# ML estimates (not simulated directly)

Compound & Method & Remark & Valence-band edge of the film above that of the substrate [eV] \\
\hline
tetragonal ZrO$_{2}$(101)/rhombohedral AlF$_{3}$(10-14) heterojunction & ML-r²SCAN+rVV10 with HSE06 band edges & - & 3.20 \\
tetragonal PrOI(001)/orthorhombic InS(101) heterojunction & ML-r²SCAN+rVV10 with HSE06 band edges & 4f levels left out & -1.46 \\
monoclinic LuTaO$_{4}$(11-1)/monoclinic Rb$_{2}$PaF$_{7}$(001) heterojunction & ML-r²SCAN+rVV10 with HSE06 band edges & - & 2.41 \\
I-42m Cu2CdSnS4(103) on P6222 CrSi2(10-10) & ML-r²SCAN+rVV10 with HSE06 band edges & - & -0.32 \\